Surrogate-model predictions

Task: estimate the surrogate HSE06 result for a nearest-neighbor In_C–S_C pair in 4H-SiC.
Answer: association energy (In_C^• + S_C^•• ⇌ (In_C–S_C)^•••, positive if bound) -0.43 eV

Q: What does estimated HSE06 give for Br on Te's site next to interstitial O in ZnTe (space group F-43m)?
A: The association energy (Br_Te^• + O_i^× ⇌ (Br_Te–O_i)^•, positive if bound) is 0.32 eV.

Q: What does ML-HSE06 give for a nearest-neighbor Ag_Si–Ni_i pair in Si?
A: The association energy (Fermi level at the conduction band minimum, positive if bound) is 0.87 eV.

Task: estimate the ML-predicted r2SCAN result for interstitial vanadium diffusion in monoclinic ZrO2 (space group P2_1/c) (q = +2).
Answer: migration barrier 2.75 eV

Task: estimate the estimated HSE06 result for a nearest-neighbor Fe_Ga–Ti_Ga pair in GaN.
Answer: association energy (neutral pair from neutral constituents, positive if bound) 0.82 eV

Q: What does ML-estimated HSE06 give for Y on B's site next to interstitial C in h-BN (space group P63/mmc) (remark: shallow levels aren't counted)?
A: The trap level E_t − E_v (0/-) is 3.78 eV.

Task: estimate the estimated HSE06 result for a nearest-neighbor Zn_Ge–O_i pair in Ge.
Answer: association energy (Zn_Ge′′ + O_i^× + 2 h⁺ ⇌ (Zn_Ge–O_i)^×, positive if bound) 0.21 eV

Task: estimate the ML-predicted HSE06 result for a nearest-neighbor Ca_Ga–V_As pair in GaAs.
Answer: association energy (Ca_Ga′ + V_As^••• ⇌ (Ca_Ga–V_As)^••, positive if bound) 1.53 eV